At the ML-DFT (r2SCAN) level, a ZrRu2/β-Ga2O3 (001) stack shows an interface energy of -0.67 J/m^2. According to ML-DFT (r2SCAN), monoclinic Al3ScN4 (Cm) has an effective mass of a hole (m*h) of 2.75 m_e.